RbBa2O7 (C2/c) / ML-r²SCAN / electron effective mass: 7 electron masses
monoclinic YBr2·2H2O (C2/m, No. 12) / ML-r2SCAN+U+rVV10 / electron effective mass: 0.9 electron masses
tetragonal TlK4F5 (I4/m, No. 87) / ML-r²SCAN / electron effective mass: 1.0 electron masses
monoclinic CrLaO4F (C2/m, No. 12) / ML-r²SCAN / electron effective mass: 3 electron masses
orthorhombic ordered AuBr0.25Cl0.75 (Cmm2, No. 35) / ML-r2SCAN+rVV10 / electron effective mass: 0.8 electron masses
tetragonal CsBr2H (P4/mmm, No. 123) / ML-r2SCAN+rVV10 / electron effective mass: 0.4 electron masses
cubic Mg6HfTe4S4 (Fm-3m, No. 225) / ML-r²SCAN / electron effective mass: 0.6 electron masses
hexagonal Ti2Mn3Te3O16 (P-62c, No. 190) / ML-r2SCAN+U / electron effective mass: 1.4 electron masses
orthorhombic CeRbCs2F7 (Cmcm, No. 63) / ML-r²SCAN / electron effective mass: 48 electron masses
tetragonal Be4Sb2Te3 (P-4m2, No. 115) / ML-r²SCAN / electron effective mass: 0.4 electron masses
CsGaSe2 (R-3m) / ML-r2SCAN+rVV10 / electron effective mass: 0.4 electron masses
C10H14N2O8Nb2Zn2 (P21/c) / ML-r2SCAN+rVV10 / electron effective mass: 14 electron masses
orthorhombic Co3ScY2O9 (Pnma, No. 62) / ML-r²SCAN / electron effective mass: 1.6 electron masses
triclinic SmSbPdS2O4 (P-1, No. 2) / ML-r²SCAN / electron effective mass: 0.9 electron masses
CsLaMgTe3 (Cmcm) / ML-r2SCAN+rVV10 / electron effective mass: 0.7 electron masses
Cs2RbTl3I6 (C2/m) / ML-r2SCAN+rVV10 / electron effective mass: 0.5 electron masses
orthorhombic U3Na5I4Cl12 (Pmn21, No. 31) / ML-r2SCAN+rVV10 / electron effective mass: 20 electron masses
monoclinic Ti2In2PdS6 (C2/m, No. 12) / ML-HSE / electron effective mass: 0.9 electron masses
Ca3C3Se (P-6m2) / ML-r²SCAN / electron effective mass: 1.1 electron masses
MgTl2MoF6 (Fm-3m) / ML-r2SCAN+U / electron effective mass: 0.4 electron masses
rhombohedral ordered BaTe0.5S0.5 (R3m, No. 160) / ML-r2SCAN+rVV10 / electron effective mass: 0.5 electron masses
Hg2AsBr (Pmma) / ML-r2SCAN+rVV10 / electron effective mass: 0.13 electron masses
orthorhombic PaAgRbAs3 (Cmcm, No. 63) / ML-r2SCAN+rVV10 / electron effective mass: 5 electron masses
triclinic C8H21NO4S (P-1, No. 2) / ML-r2SCAN+rVV10 / electron effective mass: 1.3 electron masses
triclinic BNO4 (P1, No. 1) / ML-r2SCAN+rVV10 / electron effective mass: 10 electron masses
orthorhombic Te2SO7 (Pmn21, No. 31) / ML-r2SCAN+rVV10 / electron effective mass: 1.4 electron masses
tetragonal NbHfCrO6 (P42nm, No. 102) / ML-r²SCAN / electron effective mass: 1.7 electron masses
monoclinic V2CrLiO7 (C2, No. 5) / ML-r2SCAN+U / electron effective mass: 3 electron masses
orthorhombic Cd3Te2Se (Imm2, No. 44) / ML-r²SCAN / electron effective mass: 0.10 electron masses
trigonal ZnBaSbH (P3m1, No. 156) / ML-r²SCAN / electron effective mass: 0.24 electron masses
orthorhombic BaNb2S16P4 (P21212, No. 18) / ML-r2SCAN+U / electron effective mass: 4 electron masses
AsGeTe3 (P-31m) / ML-r2SCAN+rVV10, without spin-orbit coupling, over all directions / electron effective mass: 0.13 electron masses